Rough figures, taken from calculations and perturbed at random

compound & case & theory & remark & result \\
\hline
Hf0.5Zr0.5O2 in hafnia's polar orthorhombic form, with Hf and Zr in alternate (001) planes & Mg substituting for Hf next to a vacancy on the O site & approximate HSE06 & - & (-1/-2) level measured from the valence band maximum 4.68 eV \\
sapphire (Al2O3) & first-neighbour pair formed by the N_O substitutional defect and Cu at an interstitial site & approximate HSE06 & N_O–Cu_i(+5) may not be converged & transition level above valence band (+5/+3) 0.38 eV \\
monoclinic HfO2 & Mg substituting for Hf paired with Si at a Hf site & approximate HSE06 & the host may rearrange around Mg_Hf–Si_Hf(0) & neutral complex dissociation energy 1.02 eV \\
α-quartz SiO2 & As on Si's site next to a vacancy of Si & approximate HSE06 & - & neutral complex dissociation energy 3.26 eV \\